Learned estimates of DFT results.

Task: estimate the ML-r2SCAN+rVV10 result for Bi3Pd2SbZr2 (space group C2/c).
Answer: predicted band gap 0.00 eV

Q: What does ML-r2SCAN+rVV10 give for the (130) surface plane of GaHf2KO6 (space group Cmcm)?
A: The γ_surf is 1.05 J/m2.

Task: estimate the ML-r2SCAN+rVV10 with HSE06 band edges result for the NbN(100) (Fm-3m)/CdS(111)A (F-43m) interface (remark: this method failed a lab check).
Answer: barrier height ΦBn -0.04 eV

Q: What does ML-r2SCAN with hybrid band edges give for a-Si0.8B0.2O1.63Nd0.18/GaN (remark: a learned potential made the glass; this method failed a lab check; 4f levels left out)?
A: The band offset CBM(Si0.8B0.2O1.63Nd0.18) − CBM(GaN) is 3.65 eV.

Q: What does ML-r2SCAN+rVV10 with HSE06 band edges give for the Sn-terminated CaSnO3(010)–Ag(111) interface?
A: The barrier height ΦBn is 1.46 eV.

Q: What does ML-r2SCAN with HSE06 band edges give for TiPt8/ZnS(110) (remark: this method failed a lab check)?
A: The barrier height ΦBn is 1.47 eV.

Task: estimate the ML-r2SCAN+rVV10 result for amorphous Hf0.55Zr0.36La0.09O1.546N0.273 (remark: a learned potential made the glass).
Answer: Young modulus 141 GPa

Q: What does ML-DFT (r2SCAN) give for Ge3O3SSiTe4 (space group P-1)?
A: The me* is 0.48 mₑ.

Task: estimate the ML-DFT (LDA) result for the neutral Pd vacancy (VPd) in Pd3Si (space group I4/mmm) (Pd-rich).
Answer: formation energy 1.22 eV

Task: estimate the ML-DFT (r2SCAN) result for the Nb3Hf/a-ZrO2 interface, with 7 O/nm² at the interface (remark: a learned potential made the glass; this method failed a lab check).
Answer: effective workfunction Φ_eff 3.81 eV

Task: estimate the ML-DFT (r2SCAN) result for Mg2Pd4Zn3 (space group P-3m1).
Answer: Drude plasma frequency 6.60 eV

Q: What does ML-r2SCAN+rVV10 give for LaGaO3(001) (Pnma)/BaPdS2(010) (Cmcm) (remark: this method failed a lab check)?
A: The separation work is 0.77 J/m2.

Q: What does ML-r2SCAN+rVV10 give for C16H14F2N2O2 (space group P-1)?
A: The effective hole mass is 7.9 mₑ.

Task: estimate the ML-DFT (r2SCAN) result for the (0001) surface of Ag5AlPb3 (space group P3m1).
Answer: γ_surf 0.44 J/m2

Task: estimate the ML-DFT (r2SCAN) result for Be2N2Sr (space group P1).
Answer: me* 0.51 mₑ

Task: estimate the ML-DFT (r2SCAN) result for the (001) surface plane of C16La2RuSrTa (space group P4/mmm).
Answer: vacuum work function 2.56 eV

Task: estimate the ML-G0W0 with spin-orbit coupling result for Al2As2MgTe (space group Cmc21).
Answer: predicted band gap 2.98 eV

Task: estimate the ML-r2SCAN, quasi-harmonic to first order result for Sc6Fe16Ga7Ge (space group Fm-3m).
Answer: αV/3 at 300 K (r2SCAN) 9.1 ppm/K

Q: What does ML-r2SCAN+rVV10 give for As2CrCuS6 (space group P21/c)?
A: The me* is 2.18 mₑ.

Task: estimate the ML-HSE06+SOC result for the GaAs/GaAlP (Ga content 43.75%) interface, (001) orientation, at the in-plane lattice constant of In0.25Ga0.75As (remark: this method failed a lab check).
Answer: band offset CBM(Ga0.4375Al0.5625P) − CBM(GaAs) -0.01 eV

Q: What does ML-r2SCAN+rVV10 give for BeF12Sb2 (space group P1)?
A: The me* is 0.91 mₑ.

Q: What does ML-r2SCAN with HSE06 band edges give for RhGa on Si(111), with segregated Sb (remark: this method failed a lab check)?
A: The barrier height ΦBn is 0.46 eV.

Task: estimate the ML-r2SCAN+rVV10 result for the (100) surface plane of C2Ge2Ru3Th2W2 (space group Cm).
Answer: vacuum work function 3.76 eV

Task: estimate the ML-DFT (r2SCAN) result for trigonal ErK3O8V2.
Answer: modulus of rigidity 27.9 GPa

Task: estimate the ML-r2SCAN+rVV10 result for B3NZr3 (space group P-3m1).
Answer: modulus of rigidity 176 GPa

Q: What does ML-r2SCAN+rVV10 give for Im-3m Nb(110) on I-42d CaGeN2(001) (remark: this method failed a lab check)?
A: The separation work is 3.46 J/m2.

Q: What does ML-DFT (r2SCAN) give for the (011) surface plane of Ca2Ge2Se6 (space group P21/c)?
A: The E_vac − E_VBM is 5.70 eV.

Task: estimate the ML-DFT (r2SCAN) result for the (100) surface plane of K3O4Ta (space group C2/c) (from the bulk band edges).
Answer: E_vac − E_VBM 4.20 eV

Q: What does ML-DFT (r2SCAN) give for S dissolved in W at 800 K?
A: The free energy change per solute atom on segregation from the bulk to grain boundaries is -2.89 eV.

Q: What does ML-DFT (r2SCAN) give for Sc2MgPd2 (space group Immm)?
A: The Drude plasma frequency is 4.22 eV.

Q: What does ML-r2SCAN+rVV10 give for the (10-1) surface plane of Mg2N3 (space group P21/c)?
A: The E_vac − E_VBM is 3.65 eV.

Q: What does ML-r2SCAN+rVV10 give for amorphous B60Ba32Bi8 oxide (remark: a learned potential made the glass)?
A: The Young modulus is 39.6 GPa.